Output of a DFT surrogate for real and hypothetical materials (not calculations).

Li3RuO4(011) surface (#2) by ML-r²SCAN+rVV10 => ionisation energy 4.81 eV
La2NiMnC2N2 (#115) by ML-r2SCAN => plasma frequency ωp 2.68 eV
Th6InBi(201) surface (#200) by ML-r2SCAN => E_vac − EF 3.40 eV
Mn4Si (Cmmm), (101) surface by ML-r2SCAN => γ_surf 1.67 J/m²